Machine-learning estimates, not calculations

Within surrogate HSE06, the Na-C pair ($\mathrm{Na_{i}}$–$\mathrm{C_{i}}$) in cassiterite (SnO$_2$) (remark: shallow levels aren't counted) is found to have a transition level above valence band (+5/+3) of 1.37 eV.

The Mo-Al pair ($\mathrm{Mo_{Hf}}$–$\mathrm{Al_{Hf}}$) in polar orthorhombic HfO$_2$ in Pca2$_1$ was studied in ML-HSE06, where its binding energy (positive if they attract) (Al_Hf(-1) + Mo_Hf(+2) → Al_Hf–Mo_Hf(+1)) equals 0.69 eV.

The Be-P pair ($\mathrm{Be_{i}}$–$\mathrm{P_{Ge}}$) in Ge was studied in ML-estimated HSE06, where its binding energy (positive if they attract) (P_Ge(+1) + Be_i(0) → P_Ge–Be_i(+1)) equals 0.46 eV.

Within ML-HSE06, the W-Hf pair ($\mathrm{W_{Al}}$–$\mathrm{Hf_{Al}}$) in theta-Al$_2$O$_3$ is found to have a binding energy (positive if they attract) (Hf_Al(+1) + W_Al(+2) → Hf_Al–W_Al(+3)) of -0.85 eV.

The Ta-Mg pair ($\mathrm{Ta_{Al}}$–$\mathrm{Mg_{Al}}$) in AlN was studied in ML-predicted HSE06, where its binding energy (positive if they attract) (between neutral defects) equals 4.36 eV.

Within ML-predicted HSE06, the F-Sc pair ($\mathrm{F_{i}}$–$\mathrm{Sc_{C}}$) in cubic diamond (C) (remark: shallow levels aren't counted) is found to have a transition level above valence band (-1/-2) of 3.83 eV.

The Cr-Se pair ($\mathrm{Cr_{i}}$–$\mathrm{Se_{O}}$) in orthorhombic Si$_2$N$_2$O in Cmc2$_1$ was studied in ML-predicted HSE06, where its binding energy (positive if they attract) (Se_O(0) + Cr_i(0) → Se_O–Cr_i(0)) equals 0.68 eV.

The Cr-Cr pair ($\mathrm{Cr_{i}}$–$\mathrm{Cr_{Si}}$) in 4H-SiC in P6$_3$mc was studied in ML-predicted HSE06, where its binding energy (positive if they attract) (Cr_Si(-1) + Cr_i(0) → Cr_Si–Cr_i(-1)) equals 1.46 eV.